ML estimates for real and hypothetical materials (not first-principles results):

| formula | symmetry | functional | elastic constant (C66) [GPa] |
|---|---|---|---|
| Cs2CoGeS4 | Pc | ML-DFT (r2SCAN) | 10.3 |